Estimates for ideal, clean interfaces

Within surrogate r²SCAN+rVV10, P-3m1 Ag2F(10-10) on F-43m ZnSe(100) (remark: this method failed a lab check: work of separation) is found to have a work of separation W_sep of 1.31 J m-2.